Estimates only: a machine-learned model predicted what each named method would give, and no value below is a calculation or measurement. Some random noise has been added.

Density functional theory with estimated HSE06 puts the incremental interstitial binding energy for the Cu interstitial bound to the SnV complex in silicon (remark: all defects neutral) at about 3.1 eV.
Using estimated HSE06, we find that the stepwise interstitial binding energy for a vacancy whose nearest neighbours include one S in germanium after capturing a single Co interstitial (remark: all defects neutral) is about 3.2 eV.
The total binding energy (energy released on assembling the neutral cluster from isolated neutral defects) obtained with estimated HSE06 for the In2CV cluster in Ge is 2.0 eV.
Applied to an extra Sc atom between lattice sites with one Se atom in place of a host Ge atom as its nearest neighbour in SiGe (F-43m), estimated HSE06 gives the defect-pair binding energy (all species neutral, positive for attraction) as 0.9 eV.
For a system consisting of the nearest-neighbour pair of interstitial Co and substitutional Sb on the Si site in SiGe, ordered as zinc blende (the real alloy is random), the estimated HSE06 binding energy (cost of moving the two defects far apart, all species neutral) is 0.6 eV.
The value we adopt for the estimated HSE06 defect-pair binding energy of Mn substituting for Ge immediately neighbouring the B interstitial in SiGe, ordered as zinc blende (the real alloy is random) (remark: all defects neutral) is 3.82 eV.
Method: estimated HSE06; property: neutral-interstitial binding energy; structure: the dopant-decorated vacancy Ga4V in Si (Fd-3m) with the Fe interstitial attached; value: 1.9 eV.
Property: defect-pair binding energy; system: one F atom in place of a host Si atom and an extra Co atom between lattice sites in adjacent positions in the Si (Fd-3m) lattice (remark: all defects neutral); estimated HSE06 value: 2.6 eV.
In the case of the first-neighbour pair formed by substitutional Te and one Al atom in place of a host Si atom in silicon (remark: all defects neutral), the defect-defect binding energy from estimated HSE06 is 2.23 eV.
Checked the estimated HSE06 incremental binding energy (separate cluster and interstitial minus the combined complex, all neutral) for one B atom in an interstitial position added to a monovacancy with three Se substituted in its first shell in germanium and got 1.2 eV.
At the estimated HSE06 level, the complex binding energy (sum of the two neutral formation energies minus that of the neutral pair) for one Cd atom in place of a host Ge atom paired with the Hf_i defect at nearest-neighbour distance in SiGe (F-43m) is 2.4 eV.
Applied to a vacancy decorated with four Si on adjacent substitutional sites in germanium with the O_i defect attached, estimated HSE06 gives the interstitial detachment energy (cost of moving the added interstitial far from the cluster, all species neutral) as 2.6 eV.
Evaluating the cluster binding energy (isolated neutral vacancy and dopants minus the neutral cluster) for a vacancy with one Bi and two Ga on neighbouring lattice sites in Ge (Fd-3m) with estimated HSE06 gives 2.6 eV.
For the defect in silicon made by adding a single Ag interstitial to a dopant-vacancy complex of composition C2V, the interstitial binding energy (relative to the existing neutral cluster and a distant neutral interstitial, positive if bound) expected from estimated HSE06 is 4.3 eV.
